Estimates, from a fitted model

For each compound: ML-estimated fusion temperature [K]; ML-estimated heat of formation [eV per atom]; ML-estimated bulk modulus [GPa]
Ag2Mg intermetallic: 1054 -0.15 78
Nb5Fe3: 1853 -0.07 208
Ti3Sn6Pd intermetallic: 1291 -0.44 101
DyMg4Pt: 1198 -0.49 62
K3Rb3TbEuCl12: 948 -2.4 16.7
TlI3Br6: 376 -0.32 10.1
Na8SnCO8: 1108 -1.9 51
Ho6AsCl3O10: 2001 -3.4 117